Surrogate-model predictions for real and hypothetical materials (not calculations):

Q: What does ML-r2SCAN+rVV10 give for amorphous Ti31Ba36Se33 (remark: a learned potential made the glass)?
A: The density is 4.60 g cm⁻³.

Task: estimate the ML-r2SCAN+rVV10 result for SiBiOxNy glass (Si:Bi = 92:8, O:N = 27:73) (remark: a learned potential made the glass).
Answer: density 3.42 g cm⁻³

Task: estimate the ML-r2SCAN result for Sr0.73Nb0.27 glass (remark: a learned potential made the glass).
Answer: density 3.53 g cm⁻³

Q: What does ML-r2SCAN+rVV10 give for Ta0.81Ti0.13Si0.06O2.405 glass (remark: a learned potential made the glass)?
A: The density is 6.83 g cm⁻³.

Task: estimate the ML-r2SCAN+rVV10 result for Sn0.57In0.38Ga0.05O1.78 glass (remark: a learned potential made the glass).
Answer: density 6.66 g cm⁻³

Q: What does ML-r2SCAN+rVV10 give for La0.62Al0.38O1.5 glass (remark: a learned potential made the glass)?
A: The density is 5.32 g cm⁻³.

Q: What does ML-r2SCAN+rVV10 give for In0.77Ge0.15Mg0.08O1.535 glass (remark: a learned potential made the glass)?
A: The density is 6.34 g cm⁻³.

Task: estimate the ML-r2SCAN+rVV10 result for Nb0.48Si0.45P0.07O2.275 glass (remark: a learned potential made the glass).
Answer: density 3.16 g cm⁻³

Q: What does ML-r2SCAN+rVV10 give for Bi0.44Ti0.38La0.18O1.69 glass (remark: a learned potential made the glass)?
A: The density is 6.76 g cm⁻³.

Q: What does ML-r2SCAN give for amorphous W50B50 (remark: a learned potential made the glass)?
A: The density is 13.50 g cm⁻³.

Q: What does ML-r2SCAN+rVV10 give for Ge0.17Te0.25Se0.52S0.06 glass (remark: a learned potential made the glass)?
A: The density is 4.52 g cm⁻³.

Task: estimate the ML-r2SCAN result for Ca0.56Al0.25Mg0.19 glass (remark: a learned potential made the glass).
Answer: density 2.05 g cm⁻³

Q: What does ML-r2SCAN+rVV10 give for Ge0.59Sr0.41O1.59 glass (remark: a learned potential made the glass)?
A: The density is 4.46 g cm⁻³.

Task: estimate the ML-r2SCAN+rVV10 result for amorphous Ge11S43Te46 (remark: a learned potential made the glass).
Answer: density 4.29 g cm⁻³

Q: What does ML-r2SCAN+rVV10 give for ZrGeOxNy glass (Zr:Ge = 89:11, O:N = 55:45) (remark: a learned potential made the glass)?
A: The density is 5.53 g cm⁻³.

Task: estimate the ML-r2SCAN+rVV10 result for Ta0.47Si0.4Hf0.13O2.235 glass (remark: a learned potential made the glass).
Answer: density 5.56 g cm⁻³

Task: estimate the ML-r2SCAN+rVV10 result for Ge0.87Ti0.13O2 glass (remark: a learned potential made the glass).
Answer: density 3.58 g cm⁻³

Q: What does ML-r2SCAN give for Fe0.9Mo0.07Co0.03 glass (remark: a learned potential made the glass)?
A: The density is 7.93 g cm⁻³.

Q: What does ML-r2SCAN+rVV10 give for SiBYZrOxNy glass (Si:B:Y:Zr = 46:21:19:14, O:N = 70:30) (remark: a learned potential made the glass)?
A: The density is 3.54 g cm⁻³.

Q: What does ML-r2SCAN+rVV10 give for amorphous Sn74Ga21Zr5 oxide (remark: a learned potential made the glass)?
A: The density is 6.32 g cm⁻³.

Task: estimate the ML-r2SCAN+rVV10 result for amorphous Ta87Si13 oxide (remark: a learned potential made the glass).
Answer: density 6.79 g cm⁻³

Q: What does ML-r2SCAN+rVV10 give for W0.15In0.05Te0.8 glass (remark: a learned potential made the glass)?
A: The density is 6.15 g cm⁻³.

Task: estimate the ML-r2SCAN+rVV10 result for Al–Te–Se glass (40 at.% Al, 20 at.% Te and 40 at.% Se) (remark: a learned potential made the glass).
Answer: density 4.17 g cm⁻³

Task: estimate the ML-r2SCAN+rVV10 result for Ge–Si glass (70 at.% Ge and 30 at.% Si) (remark: a learned potential made the glass).
Answer: density 4.82 g cm⁻³